Surrogate-model predictions

{"compound": "Ni(111)/BaSi₂O₅(100)", "method": "ML-predicted r²SCAN+rVV10", "remark": "this method failed a lab check: work of separation", "ideal work of separation (W_sep) [J/m^2]": 0.34}
{"compound": "interface between Cr(110) and HfSi₂(101)", "method": "ML-predicted r²SCAN+rVV10", "remark": "this method has passed no lab check, and failed one on pairs that react", "separation work [J/m^2]": 3.61}
{"compound": "V₃Si(111)/Ru(0001)", "method": "ML-predicted r²SCAN+rVV10", "ideal work of separation (W_sep) [J/m^2]": 5.06}
{"compound": "Fm-3m Co2FeSi(110) on P4132 Nb3Al2C(110)", "method": "ML-predicted r²SCAN+rVV10", "ideal work of separation (W_sep) [J/m^2]": 4.42}
{"compound": "SrRuO₃(100)/VFeSb(110)", "method": "ML-predicted r²SCAN+rVV10", "remark": "this method failed a lab check: work of separation", "ideal work of separation (W_sep) [J/m^2]": 3.06}
{"compound": "TiS₃(001)/BaF₂(110)", "method": "ML-predicted r²SCAN+rVV10", "ideal work of separation (W_sep) [J/m^2]": 0.28}
{"compound": "P63/mmc CuScO2(11-20) on P21/m ZrSe3(001)", "method": "ML-predicted r²SCAN+rVV10", "ideal work of separation (W_sep) [J/m^2]": 0.49}
{"compound": "interface between Cu(001) and LiGaO₂(010)", "method": "ML-predicted r²SCAN+rVV10", "remark": "this method failed a lab check: a work of adhesion's change between two substrates", "separation work [J/m^2]": 1.34}
{"compound": "KLuS₂(0001)/BeS(111)B", "method": "ML-predicted r²SCAN+rVV10", "ideal work of separation (W_sep) [J/m^2]": 0.33}
{"compound": "Zr₅Al₃C(0001)/InSe(0001) [P-6m2]", "method": "ML-predicted r²SCAN+rVV10", "remark": "this method failed a lab check: work of separation", "ideal work of separation (W_sep) [J/m^2]": 1.73}
{"compound": "YMg(100)/NbRu(110)", "method": "ML-predicted r²SCAN+rVV10", "ideal work of separation (W_sep) [J/m^2]": 3.05}
{"compound": "YCu₅(0001)/YB₆(111)", "method": "ML-predicted r²SCAN+rVV10", "ideal work of separation (W_sep) [J/m^2]": 2.68}
{"compound": "ScSe(100)/BaSiN₂(010)", "method": "ML-predicted r²SCAN+rVV10", "remark": "this method failed a lab check: work of separation", "ideal work of separation (W_sep) [J/m^2]": 0.38}
{"compound": "hexagonal NbN(10-10)/NiTe₂(0001)", "method": "ML-predicted r²SCAN+rVV10", "ideal work of separation (W_sep) [J/m^2]": 0.49}
{"compound": "Co₂MnSi(110)/SrHCl(001)", "method": "ML-predicted r²SCAN+rVV10", "remark": "this method failed a lab check: work of separation", "ideal work of separation (W_sep) [J/m^2]": 0.37}
{"compound": "NbAu₂(10-10)/ZrSi₂(021)", "method": "ML-predicted r²SCAN+rVV10", "ideal work of separation (W_sep) [J/m^2]": 3.61}
{"compound": "KCuO₂(010)/NaI(100)", "method": "ML-predicted r²SCAN+rVV10", "ideal work of separation (W_sep) [J/m^2]": 0.16}
{"compound": "Cs(110)/Sr₂NI(10-14)", "method": "ML-predicted r²SCAN+rVV10", "remark": "this method failed a lab check: work of separation", "ideal work of separation (W_sep) [J/m^2]": 0.23}
{"compound": "P63/mmc WB2(0001) on F-43m InAs(111)A", "method": "ML-predicted r²SCAN+rVV10", "remark": "this method failed a lab check: work of separation", "ideal work of separation (W_sep) [J/m^2]": 2.89}
{"compound": "Hf₂Si(101)/Ag₂BaSnSe₄(001)", "method": "ML-predicted r²SCAN+rVV10", "remark": "this method failed a lab check: work of separation", "ideal work of separation (W_sep) [J/m^2]": 1.92}
{"compound": "HoTl(111)/Dy(0001)", "method": "ML-predicted r²SCAN+rVV10", "ideal work of separation (W_sep) [J/m^2]": 2.13}
{"compound": "Ti₂GaC(0001)/AlGaN₂(100) [wurtzite (11-20)]", "method": "ML-predicted r²SCAN+rVV10", "remark": "this method failed a lab check: work of separation", "ideal work of separation (W_sep) [J/m^2]": 3.65}
{"compound": "I4/mmm SnF4(001) on Amm2 KNbO3(100)", "method": "ML-predicted r²SCAN+rVV10", "ideal work of separation (W_sep) [J/m^2]": 0.39}
{"compound": "VNi₃(101)/In₄Se₃(010)", "method": "ML-predicted r²SCAN+rVV10", "remark": "this method failed a lab check: work of separation", "ideal work of separation (W_sep) [J/m^2]": 1.91}